Machine-learning estimates, not calculations

cuprite Cu2O, interstitially diffusing Ta carrying total charge +5; estimated r2SCAN; rate-limiting migration barrier 1.27 eV
2H-WSe2, complex of K at an interstitial site and Ni at an interstitial site at nearest-neighbour separation; ML-HSE06; binding energy (positive if they attract) (Fermi level at the conduction band's bottom) -0.03 eV
wurtzite GaN (P63mc), vacancy left by a missing Ga atom directly beside substitutional Si on the N site; estimated HSE06; complex binding energy for total charge +1 5.21 eV
C (Fd-3m), B on C's site next to interstitial H; estimated HSE06; binding energy associated with B_C(-1) + H_i(0) → B_C–H_i(-1) -0.21 eV